At the ML-r2SCAN level, the (120) tetragonal SrMg₂Al₂N₄ surface in #83 shows an E_vac − E_VBM of 3.1 eV.
At the ML-r2SCAN level, the (210) cubic MgSe₂ surface in #205 shows an E_vac − E_VBM of 5.6 eV.
At the ML-r2SCAN level, the (111) surface of K2UPuO6 in Fm-3m shows an E_vac − E_VBM of 3.8 eV.
According to ML-r²SCAN+rVV10, the (101) monoclinic Sr₃In₂P₄ surface in #15 has an E_vac − E_VBM of 4.0 eV.
At the ML-r2SCAN level, the (111) surface of Cu2CoSnSe4 in I-4m2 shows an E_vac − E_VBM of 5.2 eV.
According to ML-r2SCAN, the (101) surface of PbInO(BO3) in Pnma has an E_vac − E_VBM of 5.7 eV.
At the ML-r2SCAN level, the (100) surface of FrHF2 in I4/mcm shows an E_vac − E_VBM of 7.4 eV.
According to ML-r2SCAN, the (210) surface of CsLaH4 in Pnma has an E_vac − E_VBM of 4.8 eV.
At the ML-r2SCAN level, the (12-3) monoclinic NaFeAs₂O₇ surface in #5 shows an E_vac − E_VBM of 6.7 eV.
According to ML-r2SCAN, the (110) monoclinic BaMo₂O₇ surface in #15 has an E_vac − E_VBM of 7.7 eV.
According to ML-r2SCAN, the (0001) surface of Cs3Sb in P63/mmc has an E_vac − E_VBM of 1.8 eV.
According to ML-PBEsol, the (121) surface of YLaO3 in Pnma has an E_vac − E_VBM of 5.5 eV.